Approximate values from a learned model (not calculations):

ML-DFT-r2SCAN predicts that LaAlN2 [Pna21, #33] (remark: without LO-TO splitting) has a highest optical phonon frequency at Γ of 751 1/cm.
ML-r2SCAN+rVV10 gives V2PdSe2S4 [C2/m, #12] (remark: without LO-TO splitting) a highest optical phonon frequency at Γ of 405 1/cm.
ML-r2SCANh gives YInAl2O6 [Pmn21, #31] (remark: without LO-TO splitting) a highest optical phonon frequency at Γ of 753 1/cm.
ML-DFT-r2SCAN gives ThV(PO4)3 [R3c, #161] (remark: without LO-TO splitting) a highest optical phonon frequency at Γ of 1236 1/cm.
ML-DFT-r2SCAN gives Ba3W2O9 [R-3c, #167] (remark: without LO-TO splitting) a highest optical phonon frequency at Γ of 867 1/cm.
ML-r2SCAN0 predicts that MgSc6Zn2O12 [C2] (remark: without LO-TO splitting) has a highest optical phonon frequency at Γ of 670 1/cm.
ML-DFT-r2SCAN predicts that SrIr4In2Ga4 [I-42m] (remark: without LO-TO splitting) has a highest optical phonon frequency at Γ of 271 1/cm.
ML-DFT-r2SCAN predicts that Rb18Zr2GeO5 [P-62c, #190] (remark: without LO-TO splitting) has a highest optical phonon frequency at Γ of 469 1/cm.